Surrogate-model predictions

L12 Ni$_{3}$Si (111) on a tetragonal Fe$_{2}$B (211) substrate was studied in ML-estimated r2SCAN+rVV10, where its work of separation (WoS) equals 4.39 J/m². Within ML-estimated r2SCAN+rVV10, fcc Ac (111) on a rhombohedral As (0001) substrate is found to have a work of separation (WoS) of 1.62 J/m². cubic CeO$_{2}$ (111) on a cubic Cs$_{2}$PbCl$_{6}$ (111) substrate was studied in ML-estimated r2SCAN+rVV10, where its work of separation (WoS) equals 0.41 J/m². Within ML-estimated r2SCAN+rVV10, rhombohedral BaTiF$_{6}$ (10-10) on a spinel ZnAl$_{2}$S$_{4}$ (100) substrate is found to have a work of separation (WoS) of 0.58 J/m². hexagonal Tc (0001) on a CsCl-type PrCd (110) substrate was studied in ML-estimated r2SCAN+rVV10, where its work of separation (WoS) equals 3.16 J/m². Within ML-estimated r2SCAN+rVV10, Pmmn Cu3Ge(001) on R-3m RbSmSe2(10-11) (remark: this method failed a lab check: work of separation) is found to have a work of separation (WoS) of 0.62 J/m². hexagonal YCu$_{5}$ (10-10) on a rhombohedral CdCN$_{2}$ (11-20) substrate was studied in ML-estimated r2SCAN+rVV10 (remark: this method failed a lab check: work of separation), where its work of separation (WoS) equals 1.83 J/m². Within ML-estimated r2SCAN+rVV10, Fm-3m Pd(100) on Cmcm CaAg(111) is found to have a work of separation (WoS) of 3.2 J/m². Fm-3m Au(111) on I4/m Hf5Te4(100) was studied in ML-estimated r2SCAN+rVV10, where its work of separation (WoS) equals 1.38 J/m². Within ML-estimated r2SCAN+rVV10, orthorhombic YSi (111) on a tetragonal NiF$_{2}$ (100) substrate (remark: this method failed a lab check: work of separation) is found to have a work of separation (WoS) of 1.03 J/m². tetragonal ZrO$_{2}$ (100) on a tetragonal Ba$_{2}$HfS$_{4}$ (001) substrate was studied in ML-estimated r2SCAN+rVV10, where its work of separation (WoS) equals 0.61 J/m². Within ML-estimated r2SCAN+rVV10, cubic Ge (110) on a phase III KNO$_{3}$ (11-20) substrate is found to have a work of separation (WoS) of 0.3 J/m².